Machine-learning estimates for real and hypothetical materials.

crystal  symmetry  functional  G [GPa]
CsRbNa2I4  P2/m  ML-r²SCAN+rVV10  7